Hg2Pa2O7 (Fd-3m), neutral O vacancy (V_O), O-rich conditions by ML-DFT-r2SCAN -> ΔEf 1.78 eV
KBiS2 (R-3m) by ML-r2SCAN+rVV10 -> Tr(κL)/3 of the isotopically pure material at 300 K (BTE, r2SCAN functional) 2.06 W/(m K)
Y2FeNiC (Cm) by ML-DFT-r2SCAN -> electrical resistivity at 300 K 56 micro-ohm cm
crystalline HfTi gate on amorphous HfO2, interfacial oxygen 4.5 nm⁻² by ML-DFT-r2SCAN (remark: a learned potential made the glass) -> work per unit area to separate the interface without relaxation 3.70 J/m²
a-Ta0.8Zr0.14Si0.06O2.4 by ML-DFT-r2SCAN (remark: a learned potential made the glass) -> static dielectric constant ε0 17.9
Mg3Ca2O5 (Cm) by ML-DFT-r2SCAN -> formation enthalpy -2.98 eV/atom
BaY2VN4 (Cmcm) by ML-DFT-r2SCAN -> estimated band-gap energy 0.00 eV
ScFeRh2 (Fm-3m), (110) surface by ML-RPBE -> ΔE_H (RPBE) -0.63 eV
BaCa2(CO3)2F2 (Cmcm), Au on Ba's site by ML-r2SCAN with HSE06 band edges (remark: further charges may be stable) -> acceptor level (0/−) above Ev 2.58 eV
R-3m SrCN2(11-20) on F-43m CdTe(110) by ML-r2SCAN+rVV10 with HSE06 band edges -> barrier height for holes going from SrCN2 to CdTe -0.95 eV
a-Ga0.89Al0.11O1.5 by ML-r2SCAN+rVV10 (remark: a learned potential made the glass) -> density 5.04 g/cc
a-As33Ga27Se26Si14 by ML-r2SCAN+D3 (remark: a learned potential made the glass) -> estimated Eg (without band tails) 1.72 eV